Machine-learning estimates, not calculations

We ran ML-predicted r2SCAN+rVV10 on P4/mmm FePt(100) on Fm-3m Al(111) and found that its W$_{sep}$ is 4.46 J/m2.

We ran ML-predicted r2SCAN+rVV10 on Ti$_2$GaC(0001) on top of MoSi$_2$(001) and found that its W$_{sep}$ is 4.65 J/m2.

When W$_2$B(101) on top of PtSe$_2$(0001) is calculated with ML-predicted r2SCAN+rVV10, the W$_{sep}$ is 1.84 J/m2.

When P-3m1 ThCu2P2(0001) on I4/mcm KN3(100) is calculated with ML-predicted r2SCAN+rVV10, the W$_{sep}$ is 0.5 J/m2.

We ran ML-predicted r2SCAN+rVV10 on P63/mmc Ti3SiC2(0001) on I4/mmm Sr3Ti2O7(001) (remark: this method failed a lab check: work of separation) and found that its W$_{sep}$ is 1.92 J/m2.

When RuTe$_2$(111) on top of FeGa$_3$(111) is calculated with ML-predicted r2SCAN+rVV10, the W$_{sep}$ is 1.98 J/m2.

We ran ML-predicted r2SCAN+rVV10 on Pnma BaCu2Se2(100) on I-42d AgAlSe2(110) and found that its W$_{sep}$ is 1 J/m2.

When Zr$_3$Te(100) on top of AgLaOS(001) is calculated with ML-predicted r2SCAN+rVV10 (remark: this method failed a lab check: work of separation), the W$_{sep}$ is 2.86 J/m2.

We ran ML-predicted r2SCAN+rVV10 on PtSn$_2$(110) on top of Ga$_2$AsP(100) [zincblende (110)] (remark: this method failed a lab check: work of separation) and found that its W$_{sep}$ is 0.86 J/m2.

When I4/mmm Pt2Si(112) on Fm-3m YSe(100) is calculated with ML-predicted r2SCAN+rVV10, the W$_{sep}$ is 2.28 J/m2.

We ran ML-predicted r2SCAN+rVV10 on I4/mcm Cr5B3(001) on P4/mmm FePt(001) and found that its W$_{sep}$ is 6.59 J/m2.

We ran ML-predicted r2SCAN+rVV10 on YRh$_2$(111) on top of Sm(0001) and found that its W$_{sep}$ is 2.97 J/m2.